Surrogate-model predictions

ML-estimated r2SCAN+rVV10 run on Cmcm VB(010) on P6222 CrSi2(10-10) (remark: this method failed a lab check: work of separation) finished: work of separation = 4.82 J/m²
ML-estimated r2SCAN+rVV10 run on Pnma MoGe2(100) on P-6m2 WN(0001) finished: work of separation = 4.38 J/m²
ML-estimated r2SCAN+rVV10 run on Cu6Sn5(001) (C2/c) covered by PtSi(011) (Pnma) finished: work of separation = 2.07 J/m²
ML-estimated r2SCAN+rVV10 run on Sb(0001) deposited on Al-terminated Ti2AlN(0001) (remark: this method has passed no lab check, and failed one on pairs that react) finished: work of separation = 0.89 J/m²
ML-estimated r2SCAN+rVV10 run on Gd2BiO2(103) (I4/mmm) covered by YAg(100) (Pm-3m) finished: work of separation = 2.43 J/m²
ML-estimated r2SCAN+rVV10 run on Ba2NF(01-12) (R-3m) covered by TbZn(100) (Pm-3m) (remark: this method failed a lab check: work of separation) finished: work of separation = 1.16 J/m²
ML-estimated r2SCAN+rVV10 run on P21/c La2SiO5(100) on Cmc21 Sr2Nb2O7(010) finished: work of separation = 0.86 J/m²
ML-estimated r2SCAN+rVV10 run on RbCaF3(110) (Pm-3m) covered by Pd16S7(110) (I-43m) (remark: this method failed a lab check: work of separation) finished: work of separation = 0.78 J/m²